Estimates from a network trained on simulations for real and hypothetical materials (not calculations):

| crystal | space group | theory | net moment [μB per atom] |
|---|---|---|---|
| BaNbRuAs2 | I-4m2, tetragonal | ML-r²SCAN | 0.001 |